Rough figures, taken from calculations and perturbed at random

Ti on In's site next to interstitial H in bixbyite In2O3 (Ia-3) was studied in approximate HSE06, where its association energy (neutral defects, isolated defects minus complex) equals 0.18 eV.